Q: What does ML-r²SCAN give for tetragonal strontium palladium platinum germanide (SrPdPtGe$_2$) in I$\bar{4}$m2, tetragonal?
A: The plasma frequency is 5.2 eV.

Q: What does ML-r²SCAN give for AgIn4Ga in I4/mcm?
A: The plasma frequency is 6.4 eV.